These calculated values have been blurred a little, so none is exact

Formula  Symmetry  System  Functional  Pairing energy for Ca(Hf)[2−] + Nb(Hf)[−] -> (Ca(Hf)–Nb(Hf))[3−] (isolated defects minus complex) [eV]
monoclinic HfO2  P21/c  Ca on Hf's site next to Nb on Hf's site  approximate HSE06  -0.15